Estimates, from a fitted model

ML-estimated atomic volume [Å^3]
As2H18C4S2O9 (P-1) is 9.61
SrI2O2 is 24.8
TiGeTe is 20.1
Ir2H12C4Cl2O is 11.08
H27S2NO17 is 8.92
Mg0.42Cu0.58O (#225) is 9.70
Li2Mn2S3O12 is 11.90
RbTiBr3 is 30.6
Ir4Gd5Si10 is 17.91
NaNd5S4O20 is 12.88
In6Ge2PdO9 is 14.12
Na6TeH2Br2N2 is 21.5
Li4Be3As3BrO12 (#218) is 12.31
MnPtTm is 18.72
Cr3Cu2GeH3N12 is 11.49
Na2FeH8S2O12 is 10.02
SnHg6As4Cl6 is 25.9
CsVSb2O8 is 15.90
CuH6N2F2 is 8.45
CsIn(SO4)2 is 15.59
GaBiBr6 is 33.5
InGaP3 is 20.8
Tb4O3N2 is 15.26
CaTl2Cl3P4O2 is 24.0
LiGe2BiO6 is 13.00
Ca6HfO8 is 14.06
LaNi8P5 is 12.82
I30Na30ZnF6V6O2 is 29.0
K3Ti5W4H8O24 is 11.95
Rb2SrO2 (#60) is 22.5
K3InP2 is 31.5
CaCo12B6 is 10.00